Machine-learning estimates.

Calculations on Ge2RhHfO6 in P21/c (300 K) with ML-r2SCAN yield an isochoric heat capacity per unit volume of 2.54 MJ/(m³ K).

With ML-r2SCAN, we obtain for MoRuGe in P-6m2 a total DOS at the Fermi energy calculated with SOC of 0.65 per eV per atom.

With ML-r2SCAN, we obtain for Na3Br2F in Cmc21 an energy of the next conduction band above the lowest one of 1.87 eV.

With ML-r2SCAN, we obtain for HfTaMg6 in P4/mmm a percentage of solar radiation absorbed by an opaque slab of 42.2 %.

Calculations on K3Cu3Sb2 in R-3m with ML-r2SCAN yield a vibrational energy at 0 K of 20.1 meV/atom.

Calculations on LiCaPS4 in Pmmm with ML-r2SCAN yield an elastic modulus (E) of 36.8 GPa.

With ML-r²SCAN+rVV10, we obtain for BaAg4S3 (102) in P4/mmm an estimated surface band gap of 0.47 eV.

Calculations on GdSb13Se21 in P1 with ML-r²SCAN+rVV10 yield a J_s of 0.083 T.

With ML-r2SCAN, we obtain for YbGa2Ge3 in Cmc21 a resistivity–mean free path product along the best axis of 77 ×10⁻¹⁶ Ω m².

Calculations on AgAl6Ti16Se32 in R3m with ML-r2SCAN yield a cell volume per atom of 21.9 Å3/atom.

Calculations on Ba3Ag2Ge3 in Cmcm with ML-r2SCAN yield a maximum ρλ over the transport axes of 84 ×10⁻¹⁶ Ω m².

Calculations on SrPtBi3 in P6/mmm with ML-r2SCAN yield a F_vib(1000 K) of -607 meV/atom.